Estimated by a model fitted to DFT

Crystal  Theory  Remark  W_sep [J m-2]
Cmce Ga(111) on Fm-3m LaTe(100)  ML-r2SCAN+rVV10  -  1.25
RuAl (110) bonded to B-terminated YB2 (0001)  ML-r2SCAN+rVV10  this method has passed no lab check, and failed one on pairs that react  5.54
stannite Ag2ZnSnS4 (001) covered by cubic ZnSe (110)  ML-r2SCAN+rVV10  -  0.37
W (110) bonded to Na2O (110)  ML-r2SCAN+rVV10  this method failed a lab check: a work of adhesion's change between two substrates  1.55